# ML estimates for known or invented materials

amorphous Sb16Ga35Se49 / ML-r2SCAN (remark: a learned potential made the glass) / low-frequency dielectric constant 16.3
amorphous Ge62Te38 / ML-r2SCAN (remark: a learned potential made the glass) / low-frequency dielectric constant 28.2
La–Nb–O glass (22.4 at.% La, 12.6 at.% Nb and 65 at.% O) / ML-r2SCAN (remark: a learned potential made the glass) / low-frequency dielectric constant 23.6
Zr–Al–Hf–O–N glass (25.3 at.% Zr, 9.1 at.% Al, 5.1 at.% Hf, 32 at.% O and 28.4 at.% N) / ML-r2SCAN (remark: a learned potential made the glass) / low-frequency dielectric constant 24.5
amorphous Hf50Zr20Al16Si14 oxide / ML-r2SCAN (remark: a learned potential made the glass) / low-frequency dielectric constant 15.6
SiC0.235 glass (ρ = 2.389 g/cm³) / ML-r2SCAN (remark: a learned potential made the glass) / low-frequency dielectric constant 17.8
Ta–Te–O glass (19.3 at.% Ta, 10.8 at.% Te and 69.9 at.% O) / ML-r2SCAN (remark: a learned potential made the glass) / low-frequency dielectric constant 20.4
Pb–Ca–Ta–O glass (21.9 at.% Pb, 11.6 at.% Ca, 9.4 at.% Ta and 57.1 at.% O) / ML-r2SCAN (remark: a learned potential made the glass) / low-frequency dielectric constant 19.5
Ga–Mg–O glass (23.4 at.% Ga, 20.8 at.% Mg and 55.8 at.% O) / ML-r2SCAN (remark: a learned potential made the glass) / low-frequency dielectric constant 10.8
GeAsTeSe glass (atomic ratio Ge:As:Te:Se = 29:35:22:14) / ML-r2SCAN (remark: a learned potential made the glass) / low-frequency dielectric constant 18.9
amorphous Ta71Ge29 oxide / ML-r2SCAN (remark: a learned potential made the glass) / low-frequency dielectric constant 14.2
amorphous Y80H20 at 2.140 g/cm³ / ML-r2SCAN (remark: a learned potential made the glass) / low-frequency dielectric constant 15.5